At the ML-r2SCAN level, Co₂FeW in I4/mmm, No. 139 shows a bare Drude plasma energy of 4.89 eV.
According to ML-r2SCAN+rVV10, K₁₂Cu₃Sn₄Sb₂Au₃ in C2/m, No. 12 has a cohesive energy including spin-orbit coupling of 2.58 eV per atom.
According to ML-r2SCAN, Pt₂BaAs₂ in P4/mmm, No. 123 has a Debye temperature from the mean phonon frequency of 222 K.
At the ML-DD-r2SCANH with spin-orbit coupling level, Nb₃AgCl₈ in Cmce, No. 64 shows an offset of the lowest direct gap above the band gap computed with DD-r²SCANH of 0.011 eV.
According to ML-r2SCAN, Zn₂IrMn in Fm3̄m, No. 225 has a θ_Debye of 317 K.
According to ML-r2SCAN, AlCuHf₂ in P4/mmm, No. 123 has an interband contribution to ε_2 at 0.5 eV of 59.
According to ML-r2SCAN+rVV10, La2YP3 in P-3m1 has a CIE L* of 63.6.
According to ML-r2SCAN+rVV10, Bi₅Mg₅Eu₅Sb₃S₂ in R3, No. 146 has a ρ of 6.62 g/cc.